Properties predicted by machine learning for real and hypothetical materials (not first-principles results)

[ML-r2SCAN+rVV10] Rb₄Cu₃Mo₆As₂N₆ (Cmmm, #65): shear modulus = 34.0 GPa
[ML-r2SCAN+rVV10] Si₃Ge(112) (P4̄m2) [diamond structure (110)] on Nb₃B₄(001) (Immm) (remark: this method failed a lab check): separation work = 3.72 J/m^2